Estimates for ideal, clean interfaces

Pm-3n Nb3Au(111) on Im-3m K(100) was studied in surrogate r2SCAN+rVV10, where its interface separation energy equals 1.07 J/m2.
a cubic Co2MnSi(110)/cubic CuBr(110) junction was studied in surrogate r2SCAN+rVV10 (remark: this method failed a lab check: work of separation), where its interface separation energy equals 1.3 J/m2.
Within surrogate r2SCAN+rVV10, a cubic YIr2(110)/hexagonal NbB2(10-11) junction is found to have an interface separation energy of 3.82 J/m2.
Within surrogate r2SCAN+rVV10, a cubic HfN(100)/rhombohedral Bi2GeTe4(0001) junction (remark: this method failed a lab check: work of separation) is found to have an interface separation energy of 1.12 J/m2.
a trigonal SrMg2N2(0001)/cubic BeSe(110) junction was studied in surrogate r2SCAN+rVV10, where its interface separation energy equals 0.43 J/m2.
Within surrogate r2SCAN+rVV10, a tetragonal TiGa3(001)/orthorhombic BaMgF4(010) junction (remark: this method failed a lab check: work of separation) is found to have an interface separation energy of 0.52 J/m2.
Within surrogate r2SCAN+rVV10, Fd-3m YPt2(111) on P6/mmm TiB2(0001) is found to have an interface separation energy of 5.58 J/m2.
Pm-3m NbRh3(100) on Pmmn Ag3Sn(001) was studied in surrogate r2SCAN+rVV10, where its interface separation energy equals 3.08 J/m2.